Output of a DFT surrogate

[ML-DFT-r2SCAN] interface between largely disordered BaLa and a-HfO2 (remark: a learned potential made the glass; this method failed a lab check): effective work function = 3.3 eV
[ML-DFT-r2SCAN] Pt12Ni6Ti13N6 (Pm-3m, No. 221): shear modulus G = 104 GPa
[ML-r2SCAN+rVV10] C8H8MgCl6N4Sb (P-1, No. 2): me* = 7 mₑ
[ML-DFT-r2SCAN] ZrAg2Tl2S4 (C2/m, No. 12): estimated VBM–CBM gap = 0.9 eV
[ML-r2SCAN+rVV10 with HSE06 band edges] SrSnO3 (010) [Pnma]/AgCuS (010) [Cmcm] heterostructure: barrier height for holes going from SrSnO3 to AgCuS = -1.9 eV
[ML-DFT-r2SCAN] Ta7MoO3 (R-3m): electrical resistivity at 300 K = 49 uOhm cm
[ML-DFT-HSE06] Na3P4 (R-3c), Na vacancy (remark: further charges may be stable): charge-state transition level (+1/0) referenced to the VBM = 0.2 eV
[ML-DFT-HSE06] TiSmO3 (Pnma, No. 62), (001) slab, from the bulk band edges (remark: 4f levels left out): IP = 3.5 eV
[ML-DFT-r2SCAN] Ti3Se4 (C2/m, No. 12), neutral selenium vacancy, μ_Se at the Se-rich limit: energy of formation = 3.8 eV
[ML-r2SCAN with HSE06 band edges] HfMo2 on SiGe(110) (remark: this method failed a lab check): electron Schottky barrier = 0.5 eV
[ML-DFT-HSE06] RuInLiH6 (F-43m, No. 216): estimated VBM–CBM gap = 3.4 eV
[ML-DFT-HSE06] Ti3CaSN4 (P-3m1, No. 164), nitrogen-on-sulfur antisite (remark: further charges may be stable): charge-state transition level (0/-1) referenced to the VBM = 0.0 eV
[ML-DFT-r2SCAN] ZnCsP (P63/mmc, No. 194): me* = 0.3 mₑ
[ML-r2SCAN with HSE06 band edges] ZrAs on 4H-SiC (000-1) (remark: this method failed a lab check): electron Schottky barrier = 1.3 eV
[ML-DFT-r2SCAN] ScTaNi2Al2 (Cmc21): shear modulus G = 79 GPa
[ML-r2SCAN+U] CoSn2Ge2W2O13 (C2/m), (10-1) surface, from the bulk band edges: IP = 6.2 eV
[ML-r2SCAN with HSE06's shift] amorphous Hf53Sr42Al5 oxide (remark: a learned potential made the glass; this method failed a lab check): estimated Tauc band gap = 5.4 eV
[ML-DFT-r2SCAN] largely disordered AuCu on amorphous HfO2 with 2 O/nm² between them (remark: a learned potential made the glass; this method failed a lab check): effective work function = 5.4 eV
[ML-r2SCAN+rVV10] two-layer CrCu2Br4 (remark: this method failed a lab check): W_sep = 0.24 J m-2
[ML-DFT-r2SCAN] Fe50W29Mg9C12 glass (at.%) (remark: a learned potential made the glass): energy of formation from the elements = 0.3 eV/atom
[ML-DFT-r2SCAN] Te3VO8 (Cm, No. 8), (110) slab: surface energy σ = 0.4 J m-2
[ML-DFT-r2SCAN] ZrGe on InAlP2 (110): interface energy E_int = 0.4 J m-2
[ML-HSE06 with spin–orbit coupling] interface of In0.5Ga0.5P with Al0.3125Ga0.6875P, coherently strained to (001)-oriented GaAs (remark: this method failed a lab check): barrier height for electrons going from In0.5Ga0.5P to Al0.3125Ga0.6875P = -0.2 eV
[ML-r2SCAN+rVV10] amorphous Hf61Ti26Al7Si6 oxide (remark: a learned potential made the glass): material density = 7.4 g/cm3
[ML-DFT-r2SCAN] Sc3SnAs3S (Cmcm, No. 63): estimated VBM–CBM gap = 0.0 eV
[ML-r2SCAN+U] Al6Mn3Ti4O19 (Fd-3m, No. 227), (100) slab, from the bulk band edges: IP = 3.9 eV
[an ML model of the study of a defect (r2SCAN+rVV10, against HSE06's band edges)] CdAg2GeTe3Se (Cm, No. 8), palladium interstitial defect (remark: further charges may be stable): E_f(defect) at EF = (EV + EC)/2 for the most favorable chemical potentials = 1.3 eV
[ML-DFT-r2SCAN] amorphous Si74B21Ti5 oxide (remark: a learned potential made the glass): static dielectric constant = 3.9
[ML-DFT-r2SCAN] VLiO3 (Cm, No. 8): me* = 6 mₑ
[ML-r2SCAN+rVV10 with HSE06 band edges] LiO (0001) [P63/mmc]/AlGa3N4 (010) [Cm] [wurtzite (11-20)] heterostructure: barrier height for holes going from LiO to AlGa3N4 = 0.3 eV
[ML-r2SCAN+rVV10] SrMg2Sb2 (0001) [P-3m1]/KPrS2 (0001) [R-3m] junction (remark: this method failed a lab check): ideal work of separation = 0.2 J m-2
[ML-r2SCAN with HSE06 band edges] ZrNi2Si2 on ZnO(0001) (remark: this method failed a lab check): electron Schottky barrier = -1.0 eV